Estimates, from a fitted model

Each compound, then its ML-estimated band gap E_g [eV]
Ca2Al0.08V1.92CdO8: 3.16
Li2Al0.1Cr0.9O4: 2.42
Ca0.75Mg0.25GeO3: 5.24
KRb2CaYCl8: 6.63
Li0.34Ag1.66ZnSnS4 (space group I-4): 1.93
Na2Si3Ag: 1.16
K4SrSi2As2Se10: 2.13
potassium triiodide (KI3): 1.71
Cs0.08K1.92NbCuO4: 3.15
Ca0.98Cd0.02ZrO3: 5.59
RbLa0.94Nd0.06Se2 (space group R-3m): 3.12
TiBe2Zn2GeTe7: 0.79
CuAs5S8 (space group I-42m): 1.54
RhH6C2TeBr3: 2.02
Gd0.75Au1.25S3: 1.61
Ge1.17Sn0.83Sb2Te5: 0.45
LiAuCl3: 2.04
Ge0.03Sn0.97Si3Te4: 0.89
Sr3Zn6GaAs7: 0.92
Lu0.4Ho0.6H2NO5: 4.65
BaBiCl0.92I0.08O2: 3.55
Sr2GdVO6: 2.96
Zn0.76Cd0.24Te: 2.00
Rb0.2Cs0.8H: 4.16